Formula	Space group	Functional	Maximum effective transverse piezoelectric coefficient e<sub>31</sub>,f [C/m2]
NbLaO<sub>4</sub>	Cmc2<sub>1</sub>	ML-r2SCAN	3.9
NbTlO<sub>4</sub>	Pnc2	ML-r2SCAN	2.47